Crystal; Symmetry; Functional; Result
nickel platinum oxide (NiPtO2); R-3m; ML-r²SCAN+U; mean linear thermal expansion at 300 K 6.5 ppm/K
V2CrRh; P4/mmm; ML-DFT-r2SCAN; mean linear thermal expansion at 300 K 9.1 ppm/K
TmCrGe; P-3; ML-r²SCAN, quasi-harmonic to first order; mean linear thermal expansion at 300 K by r2SCAN 11.8 10⁻⁶/K
lanthanum yttrium oxide (La3YO6); R-3; ML-r²SCAN, quasi-harmonic to first order; mean linear thermal expansion at 300 K by r2SCAN 7.1 10⁻⁶/K